Machine-learning estimates for materials that may not exist (not simulated directly)

We ran ML-DD-RSH-CAM on cobalt at the zinc position (Co$_{Zn}$) in ordered ZnGe$_{0.5}$Si$_{0.5}$N$_{2}$ in #82 (remark: further charges may be stable) and found that its acceptor ionization energy (0/-) is 4.25 eV. When 1L-BiOBr on a ZrTe$_{2}$ electrode is calculated with ML-r²SCAN+rVV10, the unrelaxed interfacial cleavage energy is 0.21 J/m².